| crystal | symmetry | case | functional | remark | result |
|---|---|---|---|---|---|
| BaCaHgAs2 | Cmc21 | - | ML-HSE06 | - | predicted VBM–CBM gap 0.8 eV |
| non-crystalline silicon aluminum lanthanum oxide (Si0.4Al0.3La0.3O1.7) | - | - | ML-r2SCAN | a learned potential made the glass | predicted E_g including tail states 4.4 eV |
| TaRu on 3C-SiC(110) | - | - | ML-r²SCAN with HSE06 band edges | this method failed a lab check | n-type Schottky barrier 0.6 eV |
| Sc2O2Se | P63/mmc, No. 194 | vacancy on the selenium sublattice | ML-DD-RSH-CAM | further charges may be stable | (0/+1) level relative to the valence band maximum 2.1 eV |
| YAu/GaAs(100) Schottky contact | - | - | ML-r2SCAN | - | interfacial energy -0.5 J/m^2 |
| amorphous Cu56Si38K6 oxide | - | - | ML-r2SCAN | a learned potential made the glass | dielectric constant κ (static) 8 |
| Ti2CuAuSi2 | Immm | (101) surface | ML-BEEF-vdW, on RPBE's structures | - | E_ads(H) from BEEF-vdW -0.3 eV |
| SrO(100)/Cu3TaS4(110) | - | - | ML-r²SCAN+rVV10 | this method failed a lab check | work of separation per unit area 0.9 J/m^2 |
| Cr2GeCSe2 | P3m1 | - | ML-r2SCAN | - | formation energy per atom -0.2 eV atom⁻¹ |
| bismuth oxychloride (BiOCl) | P21/c, No. 14 | - | ML-r²SCAN, quasi-harmonic to first order | - | average linear CTE at 300 K (r2SCAN) 19 ×10⁻⁶ K⁻¹ |
| iridium (Ir) | Cmce, No. 64 | dilute substitutional boron impurity | ML-r²SCAN+rVV10 | - | heat of solution with respect to the pure elemental solute 1.1 eV |
| zinc (Zn) | P63/mmc, No. 194 | single gold impurity atom | ML-r2SCAN | - | heat of solution with respect to the pure elemental solute -0.1 eV |
| SnS monolayer on a Zn(10-10) electrode | - | - | ML-r²SCAN+rVV10 with HSE06 band edges | this method failed a lab check | n-type Schottky barrier 0.9 eV |
| bilayer BiSiTe | - | - | ML-r²SCAN+rVV10 | this method failed a lab check | separation energy per unit area 0.31 J/m^2 |
| amorphous B0.8Ba0.2O1.4 on monolayer MoS2 | - | - | ML-r²SCAN with hybrid band edges | a learned potential made the glass; this method failed a lab check | conduction band offset ΔE_c (positive if lower in MoS2) 3.5 eV |
| Ag2BaSnS4(010)/Ag2O3(110) | - | - | ML-r²SCAN+rVV10 | this method failed a lab check | work of separation per unit area 2.1 J/m^2 |
| NiCoO2 | R-3m | - | ML-r²SCAN and HSE06 | - | low-frequency dielectric constant 11 |
| non-crystalline TeAlGeON (20.8 at.% Te, 8.9 at.% Al, 6.1 at.% Ge, 58.4 at.% O and 5.8 at.% N) | - | - | ML-r2SCAN | a learned potential made the glass | dielectric constant κ (static) 13 |
| amorphous Al55Sr27Hf18 oxynitride with 25% N | - | - | ML-r²SCAN with HSE06's shift | a learned potential made the glass; this method failed a lab check | predicted Tauc bandgap E_g 4.2 eV |
| Rb4La3TlHg3F20 | P-1, No. 2 | - | ML-r2SCAN | - | m_h 8 m₀ |
| GdYNi2O5 | P1 | - | ML-r²SCAN+U | - | m_h 2.3 m₀ |
| dicesium disulfide (Cs2S2) | R3m, No. 160 | arsenic-on-sulfur substitution | ML-r²SCAN+rVV10 with HSE06 band edges | further charges may be stable | (-1/0) level relative to the valence band maximum 2.0 eV |
| Ge2W(BO3)3 | C2/c, No. 15 | (010) facet | ML-RPBE | - | RPBE adsorption energy of N 1.3 eV |
| LuY26Co27 | Imm2, No. 44 | - | ML-PBEsol | - | formation energy per atom -0.2 eV atom⁻¹ |